Machine-learning estimates, not calculations

Diffusing Nb interstitials carrying total charge +3 in Cu2O [Pn-3m] (cuprite) was studied in surrogate r2SCAN, where its migration barrier equals 0.85 eV.
Within surrogate HSE06, the Ti_Mg-Ni_i complex in periclase (MgO) is found to have a stabilization energy of the pair in Ti_Mg(+1) + Ni_i(0) → Ti_Mg–Ni_i(+1) of 0.47 eV.
A Co_i interstitial beside Sr on the Ga site in β-Ga2O3 [C2/m] was studied in ML-estimated HSE06, where its energy lowering upon pairing, Sr_Ga(-1) + Co_i(+2) → Sr_Ga–Co_i(+1) equals 0.92 eV.
The 1NN complex of a vacancy on the N sublattice with a single Na atom replacing B in h-BN was studied in ML-HSE06 (remark: shallow levels aren't counted), where its transition level above valence band (-1/-2) equals 5.44 eV.
Within ML-predicted HSE06, the 1NN complex of the Zn_Si substitutional defect with one F atom in place of a host O atom in HfSiO4 [I41/amd] (remark: shallow levels aren't counted) is found to have a ε(+1/0) − E_V of 0.83 eV.
A complex of Lu on the Si sublattice and a vacancy on the N sublattice at nearest-neighbour separation in β-Si3N4 was studied in ML-estimated HSE06, where its binding energy (positive if they attract) (Lu_Si(-1) + v_N(-1) → Lu_Si–v_N(-2)) equals 1.26 eV.
One Cu atom in an interstitial position with substitutional P on the O site as its nearest neighbour in monoclinic HfO2 [P21/c] was studied in ML-HSE06, where its energy lowering upon pairing, P_O(+2) + Cu_i(+2) → P_O–Cu_i(+4) equals 0.11 eV.
Sr(Si) diffusing via V(Si) in the +2 charge state in 4H-SiC was studied in ML-predicted HSE06, where its migration barrier equals 5.01 eV.